Estimates, from a fitted model

ML-estimated band gap energy [eV]
BiSb4Te4S3 = 0.38
In1.9Dy0.1O3 = 3.6
NiSiO3 = 4.7
Li0.2Cs1.8PtS2 = 1.9
PdSO (No. 61) = 1.2
K2Ag2GeTe4 = 1.1
EuS0.9O0.1 = 1.6
Na2Hg2Ge2S7 = 2.7